All results below come from a machine-learned surrogate that estimates what the named method would give; none is a calculation or measurement. Some random noise has been added.

Property: neutral-pair binding energy; system: HfO2 (P21/c) with W occupying one Hf site sitting right next to substitutional Si on the O site; ML-estimated HSE06 value: about 0.1 eV.
Going by ML-estimated HSE06, the defect-pair binding energy (all species neutral, positive for attraction) for one Al atom in place of a host Si atom directly beside a single S interstitial in hafnon, HfSiO4 should be about 1.4 eV.
For C substituting for O immediately neighbouring a single Pd interstitial in quartz-type GeO2, the ML-estimated HSE06 pair binding energy (neutral charge states, negative if unbound) is 4.84 eV.
Checked the ML-estimated HSE06 defect-pair binding energy (all species neutral, positive for attraction) for cuprite Cu2O containing Br at a site normally held by O and the P_O substitutional defect as nearest neighbours and got about 1.23 eV.
Entry for the Ti interstitial and substitutional Al on the Ga site on neighbouring sites in GaSb (F-43m): ML-estimated HSE06 neutral-pair binding energy (positive when the pair is more stable than its separate neutral parts) = 0.4 eV.
For the As_O substitutional defect with H substituting for O as its nearest neighbour in polar orthorhombic HfO2, the ML-estimated HSE06 association energy (energy released on pairing, with all species neutral) is -0.4 eV.
Density functional theory with ML-estimated HSE06 puts the binding energy (cost of moving the two defects far apart, all species neutral) for the nearest-neighbour pair of vanadium at a site normally held by Ti and one Zr atom in place of a host Ti atom in anatase TiO2 at 1.0 eV.
Q: What is the ML-estimated HSE06 pair binding strength (energy by which the neutral pair lies below its separate neutral constituents) for the nearest-neighbour pair of vanadium substituting for B and one Mo atom in place of a host B atom in BAs (F-43m)? A: about 2.3 eV.
In this work, the defect-defect binding energy for the nearest-neighbour pair of Na on the Mg sublattice and substitutional P on the O site in rock-salt MgO (remark: all defects neutral) at the ML-estimated HSE06 level is -0.2 eV.
The predicted defect binding energy (pair and separate parts all uncharged, positive means bound) for the Hf_i defect in the first coordination shell of the Co-on-In substitution in InP (F-43m), using ML-estimated HSE06, is 1.8 eV.
Method: ML-estimated HSE06; property: pair stabilization energy (energy saved by combining two neutral defects into a neutral complex); structure: the first-neighbour pair formed by an empty O lattice site and a single Pt atom replacing Si in HfSiO4; value: about 6.4 eV.
For the neutral binding energy (referenced to the two isolated neutral defects, positive if pairing is favoured) of zinc-blende AlAs containing the Mg_Al substitutional defect and Au on the Al sublattice as nearest neighbours, ML-estimated HSE06 yields about 0.4 eV.
Our ML-estimated HSE06 estimate of the binding energy (separated minus paired, all defects neutral) for an extra B atom between lattice sites next to N at an interstitial site in monoclinic HfO2 is 5.3 eV.
Next is Zn at an interstitial site adjacent to one Au atom in an interstitial position in orthorhombic Si2N2O, where ML-estimated HSE06 puts the neutral-pair binding energy (positive when the pair is more stable than its separate neutral parts) at 3.16 eV.
The table lists the ML-estimated HSE06 binding energy (separated minus paired, all defects neutral) for the nearest-neighbour configuration of an interstitial Hf atom and Ge at a site normally held by Ga in GaSb as 0.61 eV.
This section concerns the O_i defect paired with one P atom in place of a host S atom at nearest-neighbour distance in bulk 2H-WS2 (remark: all defects neutral), whose defect-pair binding energy in ML-estimated HSE06 is 1.61 eV.
The value we adopt for the ML-estimated HSE06 defect-pair binding energy (all species neutral, positive for attraction) of the first-neighbour pair formed by Sb occupying one Se site and H at a site normally held by Se in monolayer MoSe2 is 0.8 eV.
If ML-estimated HSE06 is used for an interstitial Cu atom next to the Au_i defect in ZnTe, the resulting pair binding energy (neutral charge states, negative if unbound) is about 1.5 eV.
